Compound  Symmetry  System  Method  Remark  Result
TiMo3N4  Amm2  -  ML-DFT (r2SCAN)  -  mean atomic volume 9.9 Å³ per atom
Ca3CoRhO6  C2/c  -  ML-r²SCAN+U shifted to the HSE06 gap  -  birefringence at 589 nm 0.8
MnSb2SnO7  P-1  at 300 K  ML-r²SCAN+U  -  ω at 50% κ_ph accumulation 50 cm^-1
Mg3TeSe2  Cc  300 K  ML-r²SCAN+rVV10  -  κ_L at 100 nm grain size 5 W m⁻¹ K⁻¹
La6Bi2PSe3  C2/m  -  ML-r²SCAN+rVV10  -  single-crystal elastic constant C33 100 GPa
Ce(111) in contact with TiO2(101) (rutile type)  -  -  ML-r²SCAN+rVV10  this method failed a lab check  work of adhesion W_ad (at most 2γ_metal) 2.4 J m-2
TlUO3  Pm-3m  -  ML-DFT (r2SCAN)  -  estimated direct gap E_g^dir 1.7 eV
Hf3In2Ga  Cmmm  -  ML-DFT (r2SCAN)  -  first (lowest) plasmon energy 15 eV
Sr2AgSi8  P4/mmm  -  ML-DFT (r2SCAN)  -  interband contribution to ε_2 at 1.5 eV 28
VFeSb(110)/CaZnF4(101) interface  -  -  ML-r²SCAN+rVV10 with HSE06 band edges  -  ΔE_c (film relative to the substrate) -1.2 eV
Ag2SnSe3  Cmc21  -  ML-DFT (r2SCAN)  -  first moment of the normalized phonon density of states 115 cm^-1
HgRh2Se4  C2  -  ML-r²SCAN+SOC  -  spin-splitting coefficient α for conduction electrons 0.150 eV Å